monoclinic Mn2Ga5F (Pm) by ML-HSE06 => estimated band gap E_g 0.00 eV
cubic CoPdBi (F-43m) by ML-HSE06 => estimated band gap E_g 0.00 eV
Mg2ScSe3 (C2/m) by ML-HSE06 => estimated band gap E_g 0.07 eV
tetragonal CsAlTe4 (P4/nbm) by ML-HSE06 => estimated band gap E_g 1.21 eV
Ca5FeSb3 (P63/mcm) by ML-HSE06 => estimated band gap E_g 0.00 eV
rhombohedral FeTcO3 (R-3) by ML-HSE06 => estimated band gap E_g 2.09 eV
monoclinic Sr2GeO3 (P21/c) by ML-G0W0 with spin-orbit coupling => estimated band gap E_g 4.68 eV
tetragonal MgCdGeTe4 (I-4) by ML-HSE06 => estimated band gap E_g 1.59 eV
PbAsS (Pmn21) by ML-HSE06 => estimated band gap E_g 0.17 eV
monoclinic CrCoO3 (C2/m) by ML-G0W0 with spin-orbit coupling => estimated band gap E_g 2.26 eV
trigonal EuCaIO6 (P312) by ML-HSE06 => estimated band gap E_g 3.13 eV
trigonal NaBe2Si6Hg2As11 (P31m) by ML-HSE06 => estimated band gap E_g 0.87 eV